Estimates for ideal, clean interfaces

hexagonal Zr (10-10) on top of cubic Cs2PbCl6 (100)
functional: estimated r2SCAN+rVV10
remark: this method failed a lab check: work of separation
work of separation: 1.62 J/m²

cubic Bi2Ru2O7 (111) on top of cubic Nb3Ge (111)
functional: estimated r2SCAN+rVV10
work of separation: 3.7 J/m²

hexagonal MgB2 (10-11) on top of rhombohedral Sr2NI (10-14)
functional: estimated r2SCAN+rVV10
remark: this method failed a lab check: work of separation
work of separation: 0.85 J/m²

trigonal PdTe2 (0001) on top of orthorhombic ZrTe5 (010)
functional: estimated r2SCAN+rVV10
work of separation: 0.29 J/m²

Ce(111) on Sc-ended ScB2(0001) (aluminium diboride structure)
functional: estimated r2SCAN+rVV10
remark: this method has passed no lab check, and failed one on pairs that react
work of separation: 2.23 J/m²

cubic LaCd (110) on top of tetragonal BaTiO3 (110)
functional: estimated r2SCAN+rVV10
remark: this method failed a lab check: work of separation
work of separation: 2.33 J/m²

orthorhombic PtSi (011) on top of tetragonal SrMoO4 (001)
functional: estimated r2SCAN+rVV10
remark: this method failed a lab check: work of separation
work of separation: 0.92 J/m²

rhombohedral Ni3Se2 (01-12) on top of tetragonal BaTiO3 (210)
functional: estimated r2SCAN+rVV10
remark: this method failed a lab check: work of separation
work of separation: 0.54 J/m²

hexagonal Hf2S (10-10) on top of cubic LaSn3 (111)
functional: estimated r2SCAN+rVV10
work of separation: 2.01 J/m²

cubic ZrIr3 (111) on top of TiSi2 (010) (Fddd)
functional: estimated r2SCAN+rVV10
work of separation: 4.54 J/m²

cubic LaMg3 (100) on top of cubic Na2Te (110)
functional: estimated r2SCAN+rVV10
remark: this method failed a lab check: work of separation
work of separation: 0.71 J/m²

orthorhombic Hf3AlN (001) on top of cubic MgAl2O4 (110)
functional: estimated r2SCAN+rVV10
remark: this method failed a lab check: work of separation
work of separation: 1.75 J/m²

orthorhombic Ba2ZnAs2 (110) on top of rhombohedral CdCl2 (0001)
functional: estimated r2SCAN+rVV10
work of separation: 0.29 J/m²

I4/mcm Mo5Ge3(110) on F-43m CuI(110)
functional: estimated r2SCAN+rVV10
remark: this method failed a lab check: work of separation
work of separation: 1.4 J/m²

Pm-3m VIr3(111) on P63/mmc Hf(0001)
functional: estimated r2SCAN+rVV10
work of separation: 5.69 J/m²

Fd-3m HfW2(100) on Fd-3m HfMo2(100)
functional: estimated r2SCAN+rVV10
work of separation: 7.34 J/m²

tetragonal In (110) on top of trigonal Sc2C (0001)
functional: estimated r2SCAN+rVV10
work of separation: 2.34 J/m²

orthorhombic Rh2S3 (010) on top of cubic BAs (110)
functional: estimated r2SCAN+rVV10
work of separation: 1.88 J/m²

tetragonal RuO2 (100) on top of tetragonal Ta2B (211)
functional: estimated r2SCAN+rVV10
work of separation: 4.77 J/m²

Fd-3m LaMg2(111) on R3m GeTe(11-20)
functional: estimated r2SCAN+rVV10
remark: this method failed a lab check: work of separation
work of separation: 2.05 J/m²

cubic SrO (100) on top of cubic Cs2PbCl6 (100)
functional: estimated r2SCAN+rVV10
work of separation: 0.24 J/m²

Fd-3m MgCu2(100) on Pm-3n Nb3Ge(100)
functional: estimated r2SCAN+rVV10
work of separation: 3.54 J/m²

hexagonal AlB2 (10-12) on top of tetragonal Pt2Si (101)
functional: estimated r2SCAN+rVV10
work of separation: 2.63 J/m²

cubic ScF3 (100) on top of tetragonal AgLaOS (102)
functional: estimated r2SCAN+rVV10
work of separation: 0.64 J/m²